Estimates from a network trained on simulations for materials that may not exist (not calculations).

| Formula | Symmetry | System | Method | Remark | Result |
|---|---|---|---|---|---|
| fcc barium | - | dilute Al dopant | ML-r2SCAN meta-GGA | - | ΔH_sol (elemental solute reference) 0.19 eV |
| MoTa₆Nb | Amm2, orthorhombic | - | ML-r2SCAN meta-GGA | - | bare plasma frequency ωpl 6.98 eV |
| V3PAs | Cmcm | As and P on each other's sites, charge: 0 | ML-r2SCAN meta-GGA | - | total energy change on exchanging the positions of two nearby atoms 0.40 eV |
| B₂₂P₃SeS₃ | P-3m1, trigonal | - | ML-r²SCAN+rVV10 | - | CBM effective mass 0.69 m0 |
| titanium phosphorus calcium boron oxide glass (P/(Ti+P+Ca+B) = 0.25, Ca/(Ti+P+Ca+B) = 0.15, B/(Ti+P+Ca+B) = 0.09) | - | - | ML-r²SCAN+rVV10 | a learned potential made the glass | density (d) 3.23 g/cc |
| amorphous SiO2/HfO2 with an oxide layer of 50% Gd and 50% Li, at 3.6×10¹⁴ cations/cm² | - | - | ML-r2SCAN meta-GGA | a learned potential made the glass; this method failed a lab check; the HfO2 is largely crystalline | threshold-voltage change (ΔVTH) -0.703 V |
| Ga₉Rh₂Ba | P6/mmm, hexagonal | - | ML-r2SCAN meta-GGA | - | bare plasma frequency ωpl 3.31 eV |
| Sn₂InSe₃ | Immm, orthorhombic | - | ML-r²SCAN+rVV10 | - | bulk modulus B 54 GPa |
| Rh₆Cd₁₂Te | Im-3, cubic | (321) face | ML-r2SCAN meta-GGA | - | surface energy 0.96 J/m^2 |
| amorphous SiO₂/HfO₂ with a mixed-oxide dipole layer (50% Be, 50% Ti) | - | - | ML-r2SCAN meta-GGA | a learned potential made the glass; this method failed a lab check; the HfO2 is largely crystalline | threshold-voltage change (ΔVTH) 0.030 V |
| Si(111)–Sc₅Si₃ interface, with segregated Ti | - | - | ML-r2SCAN meta-GGA | - | interfacial energy per unit area (γ_int) 0.38 J/m^2 |
| VMg₂N₃ | Cmc2₁, orthorhombic | In-on-Mg substitution (In_Mg) | ML-HSE06 hybrid DFT | further charges may be stable | (1+/0) charge transition level above the VBM 2.59 eV |
| Y₂O₃(110) covered by Cu(111) | - | - | ML-r²SCAN+rVV10 | this method failed a lab check | work of separation 1.12 J/m^2 |
| AlYN₂ | Pna2₁, orthorhombic | paired Al-on-Y and Y-on-Al antisites, charge: 0 | ML-r2SCAN meta-GGA | - | total energy change on exchanging the positions of two nearby atoms 1.48 eV |
| Bi₂PtY | P4/nmm, tetragonal | paired Pt-on-Bi and Bi-on-Pt antisites, charge: 0 | ML-r2SCAN meta-GGA | - | total energy change on exchanging the positions of two nearby atoms 2.04 eV |
| ScFe2Ag9Ge3O15 | P1 | - | ML-r²SCAN+rVV10 | - | formation energy per atom -1.21 eV per atom |
| amorphous Zn₀.₅₆In₀.₃₃Ta₀.₁₁O₁.₃₃ | - | - | ML-r²SCAN+rVV10 | a learned potential made the glass | modulus of elasticity 99 GPa |
| interface of GaAs₁₋ₓPₓ (x = 0.125) with AlAs grown on GaAs₀.₆₂₅P₀.₃₇₅(001) | - | - | ML-HSE06+SOC | this method failed a lab check | valence band offset of GaAs₀.₈₇₅P₀.₁₂₅ with respect to AlAs 0.53 eV |
| GaCa₅Rb₉Br₁₀F₁₀ | I4, tetragonal | - | ML-r²SCAN+rVV10 | - | valence-band hole effective mass 8.6 m0 |
| Bi₂Sc₃Ba₉Sb₆P | P3m1, trigonal | - | ML-r2SCAN meta-GGA | - | ε(0) 17.2 |
| HfMgTe₃ | Cmc2₁, orthorhombic | vacancy on the Mg sublattice (V_Mg), growth conditions giving the lowest defect formation energy | ML-r²SCAN+rVV10 with HSE06 band edges | further charges may be stable | E_form (EF at midgap) 0.66 eV |
| Immm V₃B₄(001)/P4₂/mnm Bi₂MgO₆(100) stack, coincidence cell 2 | - | - | ML-r²SCAN+rVV10 with HSE06 band edges | this method failed a lab check | n-type Schottky barrier -1.06 eV |
| Mo₃HfN₄ | Pm-3m, cubic | paired Hf-on-Mo and Mo-on-Hf antisites, charge: 0 | ML-r2SCAN meta-GGA | - | total energy change on exchanging the positions of two nearby atoms -0.44 eV |
| 4H-SiC(000-1)–NbRh interface | - | - | ML-r²SCAN with HSE06 band edges | this method failed a lab check | n-type Schottky barrier 1.19 eV |
| cadmium orthovanadate | P2₁, monoclinic | - | ML-HSE06 hybrid DFT | - | optical dielectric constant 3.86 |
| Cu₂PbSiO₄ | P2₁/c, monoclinic | - | ML-r2SCAN meta-GGA | - | valence-band hole effective mass 4.4 m0 |
| Zn₂I₇Br₃ | Pmm2, orthorhombic | - | ML-r2SCAN meta-GGA | - | bulk modulus B 8.0 GPa |
| Pmmn Cu₃Sn(100)/R-3m Al₄C₃(0001) interface | - | - | ML-r²SCAN+rVV10 | this method failed a lab check | work of separation 0.88 J/m^2 |
| Zn₇Al₇Mn₂Ti₁₆ | I4/mmm, tetragonal | (105) face | ML-r2SCAN meta-GGA | - | work function Φ 4.27 eV |
| N solute in Al at 900 K | - | - | ML-r2SCAN meta-GGA | - | grain-boundary segregation free energy ΔG_seg -0.31 eV |
| Zn solute in Pd at 600 K | - | - | ML-r2SCAN meta-GGA | - | grain-boundary segregation free energy ΔG_seg -0.11 eV |
| AuZr₂HfCa₈Ba₁₆S₃₂ | P-1, triclinic | - | ML-r2SCAN meta-GGA | - | formation energy per atom -2.20 eV per atom |